# Neural-network predictions for real and hypothetical materials (not simulated directly)

## amorphous Hf0.9N0.1O2.05 on 3C-SiC
ML-r2SCAN with hybrid band edges results
remark: a learned potential made the glass; this method failed a lab check
conduction-band offset ΔE_c (barrier for electrons): 2.16 eV

## Al0.25In0.75P–Ge0.96875Si0.03125 heterointerface, pseudomorphic on InP(001)
ML-HSE06 + spin-orbit coupling results
remark: this method failed a lab check
band offset CBM(second layer) − CBM(first layer): -0.48 eV

## LiRuMo2 in Fm-3m, (100) surface
ML-r2SCAN results
WF: 3.49 eV

## Au2PdCa4 in R-3m, no. 166
ML-r2SCAN, quasi-harmonic to first order results
mean linear thermal expansion coefficient at room temperature from r2SCAN: 16.9 ×10⁻⁶ K⁻¹